These notes report only estimates from a machine-learned model of what the named methods would give, not calculations or measurements. Some random noise has been added.

The binding energy of the complex (neutral pair from neutral constituents, energy cost of separating the pair) that estimated HSE06 assigns to a carbon atom occupying a nitrogen lattice site paired with a silver interstitial (C_N–Ag_i) in wurtzite aluminum nitride (No. 186) is 4.8 eV.
Entry for the Bi(0001)/HfSi2(111) interface with 1.4e15 atoms/cm² of fluorine (remark: not checked against measurements): estimated r²SCAN relaxed work of adhesion = 0.3 J m-2.
Estimated HSE06 Eb (isolated defects minus complex) for neutral defects for Si at the Zr position next to Si at the O position in baddeleyite (ZrO2): about 2.24 eV.
For a system consisting of Cr(110) on YSi(111) with carbon at 0.56 monolayer coverage trapped beneath the film (remark: not checked against measurements), the estimated r²SCAN relaxed work of separation is about 3.0 J m-2.
In this work, the relaxed separation work for Zr(0001) on La2O3(0001) with carbon at 2/3 monolayer coverage between them (remark: not checked against measurements) at the estimated r²SCAN level is 1.6 J m-2.
Going by estimated HSE06, the binding energy (positive if they attract) (between neutral defects) for Ga on Si's site next to interstitial Nb in zinc-blende SiGe (F-43m, an ordered alloy) should be about 1.3 eV.
Q: What is the estimated HSE06 binding energy E$_b$ for neutral pair from neutral constituents (positive = bound) for interstitial Cr next to interstitial Ti in diamond cubic Si (Fd-3m)? A: 1.0 eV.
Using estimated r²SCAN, we find that the segregation energy (final minus initial energy as the dopant leaves the semiconductor interior for the best interface site) for one tin atom in place of a host Si atom at the interface that Si(100) forms with ZrIr2 (remark: an idealized interface) is -0.10 eV.
With exchange and correlation described by estimated HSE06, the complex binding energy for neutral defects (positive = bound) for Na on the Ge site next to Li in an interstitial position in zincblende SiGe (ordered mixed crystal) is about 1.7 eV.
The estimated HSE06 binding energy (cost of moving the two defects far apart, all species neutral) for an adsorbed niobium atom and substitutional iron on the Mo site in adjacent positions in the 1L-MoSe2 lattice is 3.76 eV.
Q: What is the estimated HSE06 binding energy of the complex (energy cost of separating the pair) for neutral defects for an Oᵢ-Scᵢ pair in hexagonal La₂O₃? A: 4.59 eV.
For the In(101)/Al-terminated LiAlO2(101) interface after the addition of 6.0 atoms/nm² of sulfur (remark: this method failed a lab check: a work of adhesion's change between two substrates), the separation energy per unit area (after relaxation, impurity kept on the side that minimizes the energy) at the estimated r²SCAN+rVV10 level of theory is about 1.4 J m-2.
Property: interface segregation energy (lowest-energy interface site minus semiconductor bulk site); system: silver at an interstitial site at the interface of Si(100) with an overlayer of ZrGe2 (C49) (remark: an idealized interface); estimated r²SCAN value: about -2.0 eV.
The estimated r²SCAN prediction for the relaxed separation work (lower of the values for leaving the impurity on the film or on the substrate) of Pt(111) deposited over 6.6e14 atoms/cm² of sulfur on Al2SiO5(101) (remark: not checked against measurements) is 0.2 J m-2.
